Estimated by a model fitted to DFT

When tetragonal Pd<sub>4</sub>Se (100) deposited on cubic BaO (100) is calculated with surrogate r2SCAN+rVV10 (remark: this method failed a lab check: work of separation), the work of interfacial separation is 1.44 J m-2.
We ran surrogate r2SCAN+rVV10 on trigonal TiSe<sub>2</sub> (0001) deposited on hexagonal WS<sub>2</sub> (0001) (remark: this method failed a lab check: work of separation) and found that its work of interfacial separation is 0.3 J m-2.